Mg2HgTe3 in P3_1 was studied in ML-r2SCAN+rVV10, where its hole mass equals 1.00 m0. Within ML-HSE, Gd2Se2(CN2) in P-3m1 is found to have a predicted band gap of 3.48 eV. Bi10Se3 in R3 was studied in ML-HSE, where its predicted band gap equals 0.00 eV. Within ML-r²SCAN, Li2TeO4 in R-3 is found to have an isotopically pure average lattice thermal conductivity at 300 K (r2SCAN, BTE) of 4.8 W/mK. Within ML-r²SCAN, Sr2CrIrZn in P4/m is found to have a predicted band gap of 0.00 eV. Ti2VGaC in P4/mmm was studied in ML-r²SCAN, where its intraband plasma frequency equals 1.32 eV. BaSrMg2Se4 in P-1 was studied in ML-r2SCAN+rVV10, where its predicted band gap equals 2.63 eV. Within ML-r2SCAN with HSE06 band edges, the VRh3/ZnTe(001) interface (remark: this method failed a lab check) is found to have a Schottky barrier Φn of 1.48 eV. a film of hexagonal WS2(0001) on ZrMnBi(110) (F-43m) was studied in ML-r2SCAN+rVV10 (remark: this method failed a lab check), where its ideal work of separation equals 0.74 J m-2. the RuZn3/AlSb(001) interface was studied in ML-r²SCAN, where its specific interfacial energy equals 0.76 J m-2. the TiRe/ZnSe(001) interface was studied in ML-r²SCAN, where its specific interfacial energy equals 0.45 J m-2. Within ML-HSE06 on a learned potential's paths, vacancy-mediated strontium self-diffusion in Sr2InTaO6 in Fm-3m (ion charge: 2, path: the easiest) is found to have a migration barrier of 2.91 eV. Y2Pd9In in P4/mmm was studied in ML-r²SCAN, where its bulk modulus equals 144 GPa. Within ML-HSE, Ga2AlP3 in I-4m2 is found to have a high-frequency dielectric constant of 8.3. Within ML-r2SCAN+rVV10, non-crystalline Zr0.75Lu0.15Nb0.1O1.975 (remark: a learned potential made the glass) is found to have a ρ of 6.01 g/cc. Within ML-r²SCAN, BiZnF5 in C2/c is found to have a me* of 1.01 m0.